Surrogate-model predictions

β-Si3N4, potassium interstitial paired with substitutional rhenium on the silicon site
functional: ML-predicted hybrid DFT (HSE06)
remark: shallow levels aren't counted
(2+/+) double donor level above the valence band: 2.11 eV

tungstenite (WS2) (space group P6_3/mmc, #194), oxygen interstitial paired with a hydrogen interstitial
functional: ML-hybrid DFT (HSE06)
remark: shallow levels aren't counted
(+/−) transition level above the valence band: 0.64 eV

zinc-blende InP (space group F-43m), Ga on P's site next to interstitial Ni
functional: ML-hybrid DFT (HSE06)
remark: shallow levels aren't counted
(−/2−) double acceptor level above the valence band: 1.28 eV

alpha-Al2O3 (space group R-3c), Te on O's site next to interstitial Li
functional: ML-estimated hybrid DFT (HSE06)
remark: shallow levels aren't counted
(5+/4+) transition level above the valence band: 0.24 eV

argutite (GeO2), carbon interstitial paired with substitutional strontium on the germanium site
functional: ML-estimated hybrid DFT (HSE06)
remark: shallow levels aren't counted
(0/−) acceptor level above the valence band: 3.05 eV

zinc-blende GaSb (space group F-43m), Ga on Sb's site next to In on Ga's site
functional: ML-predicted hybrid DFT (HSE06)
remark: shallow levels aren't counted
(0/−) acceptor level above the valence band: 0.21 eV

GaAs, substitutional nitrogen on the arsenic site paired with substitutional lithium on the gallium site
functional: estimated hybrid DFT (HSE06)
remark: shallow levels aren't counted
(−/2−) double acceptor level above the valence band: 0.29 eV

β-Ga2O3 (space group C2/m, #12), carbon interstitial paired with substitutional silicon on the gallium site
functional: ML-hybrid DFT (HSE06)
remark: shallow levels aren't counted
(2+/+) double donor level above the valence band: 2.88 eV

4H-SiC (space group P6_3mc, #186), substitutional vanadium on the silicon site paired with substitutional titanium on the silicon site
functional: surrogate hybrid DFT (HSE06)
remark: shallow levels aren't counted
(+/0) donor level above the valence band: 1.06 eV

polar orthorhombic HfO2 (space group Pca2_1, #29), substitutional tantalum on the hafnium site paired with substitutional selenium on the oxygen site
functional: estimated hybrid DFT (HSE06)
remark: shallow levels aren't counted
(4−/5−) transition level above the valence band: 5.71 eV

cubic C (space group Fd-3m, #227), vanadium interstitial paired with a nitrogen substitutional
functional: ML-estimated hybrid DFT (HSE06)
remark: shallow levels aren't counted
(2+/+) double donor level above the valence band: 0.98 eV

hafnon (HfSiO4), substitutional barium on the silicon site paired with substitutional boron on the silicon site
functional: estimated hybrid DFT (HSE06)
remark: shallow levels aren't counted
(+/0) donor level above the valence band: 1.14 eV